{"formula": "Ca2PtN2", "sg": "I4/mmm", "xc": "ML-HSE06 hybrid DFT", "predicted bandgap [eV]": 0.82}
{"formula": "LiMgInF6", "sg": "P4_2nm", "xc": "ML-HSE06 hybrid DFT", "predicted bandgap [eV]": 7.59}